| Formula | Symmetry | Theory | Result |
|---|---|---|---|
| BaSnGeO5 | C2/c | ML-r2SCAN | splitting between the lowest and second-lowest conduction bands 2.63 eV |
| ScAgZnAl | F-43m, cubic | ML-r2SCAN | P-wave velocity VP 5.05 km/s |
| VNiRhPd | Pmmm, orthorhombic | ML-r2SCAN | interband imaginary permittivity ε″ at 5 eV 5.63 |
| SrTi3Bi4 | Fmmm, orthorhombic | ML-r2SCAN | DOS at the Fermi level 0.348 per eV per atom |